Machine-learning estimates, not calculations

tetragonal STO, W_i migration, q=+3
functional: surrogate DFT (r2SCAN)
migration barrier: 2.32 eV

ordered crystalline IGZO, interstitial vanadium diffusion, q=+2
functional: ML-estimated hybrid DFT (HSE06)
migration barrier: 1.21 eV

Y3Al5O12 [Ia-3d], Fe migration by the interstitial mechanism, garnet, charge 0
functional: ML-estimated DFT (r2SCAN)
migration barrier: 0.52 eV

zinc-blende ZnSe, migration of the Cu_Zn–V_Zn pair, q=-2
functional: estimated DFT (r2SCAN)
migration barrier: 1.31 eV

Y2O3 [Ia-3], P migration by the vacancy mechanism, bixbyite, on O's site, paired with a vacancy of O, charge +1
functional: ML-DFT (r2SCAN)
migration barrier: 2.01 eV

corundum aluminum oxide, P_i migration, q=+1
functional: surrogate DFT (r2SCAN)
migration barrier: 1.98 eV

MoS2 [P63/mmc], O migration by the interstitial mechanism, bulk 2H, charge -2
functional: estimated hybrid DFT (HSE06)
migration barrier: 1.55 eV

polar orthorhombic hafnia, migration of the Be_Hf–V_Hf pair, q=-6
functional: ML-DFT (r2SCAN)
migration barrier: 1.92 eV

CaF2 [Fm-3m], Zr migration by the interstitial mechanism, fluorite-type, charge +2
functional: ML-DFT (r2SCAN)
migration barrier: 2.37 eV

rhombohedral LAO, Sb_i migration, q=+3
functional: ML-predicted DFT (r2SCAN)
migration barrier: 1.75 eV

SnO [P4/nmm], Ta migration by the interstitial mechanism, tetragonal, charge +2
functional: ML-predicted hybrid DFT (HSE06)
migration barrier: 1.19 eV

rutile germania, Y_i migration, q=+3
functional: estimated DFT (r2SCAN)
migration barrier: 1.03 eV